Rough figures, taken from calculations and perturbed at random

{"compound": "monoclinic HfO2", "space_group": "P21/c", "system": "Ba on Hf's site next to La on Hf's site", "method": "approximate HSE06", "remark": "the host may rearrange around Ba_Hf–La_Hf(-1)", "transition level (1-/3-) above E_v [eV]": 1.65}
{"compound": "monoclinic Al2O3", "space_group": "C2/m", "system": "interstitial Co (Co_{i}) diffusion, θ-phase, neutral, unpaired electrons: 1", "method": "approximate HSE06", "E_mig along [0 1 0] [eV]": 0.16}
{"compound": "alpha-quartz SiO2", "space_group": "P3221", "system": "complex of a Ga-for-Si substitution and a C-for-O substitution", "method": "approximate HSE06", "remark": "C_O–Ga_Si can rearrange into a lower defect", "double acceptor level (1-/2-) below E_c [eV]": 2.03}
{"compound": "GaN", "system": "complex of a P-for-N substitution and an In-for-Ga substitution", "method": "approximate HSE06", "pairing energy for Fermi energy at the valence band edge (energy cost of separating the pair) [eV]": 0.04}
{"compound": "4H-SiC", "system": "complex of a missing C atom and a Ge-for-Si substitution", "method": "approximate HSE06", "pairing energy for (Ge_{Si}-V_{C})[1-] from Ge_{Si}[0] + V_{C}[1-] (energy cost of separating the pair) [eV]": 0.45}
{"compound": "AlN", "system": "complex of a N interstitial and an interstitial H atom", "method": "approximate HSE06", "remark": "H_i–N_i(-4) may not be converged", "pairing energy for (H_{i}-N_{i})[4-] from H_{i}[1-] + N_{i}[3-] (energy cost of separating the pair) [eV]": -0.28}
{"compound": "diamond cubic Si", "space_group": "Fd-3m", "system": "Ge on Si's site next to In on Si's site", "method": "approximate HSE06", "remark": "Ge_Si–In_Si(0) may not be converged", "pairing energy for (Ge_{Si}-In_{Si})[0] from Ge_{Si}[0] + In_{Si}[0] (energy cost of separating the pair) [eV]": 0.07}
{"compound": "monoclinic ZrO2", "space_group": "P21/c", "system": "C on O's site next to Y on Zr's site", "method": "approximate HSE06", "transition level (2+/0) above E_v [eV]": 3.26}
{"compound": "cubic BN", "space_group": "F-43m", "system": "diffusion of N-site S via N vacancies, zinc-blende, +2 charge state", "method": "approximate r2SCAN", "3D migration barrier [eV]": 7.21}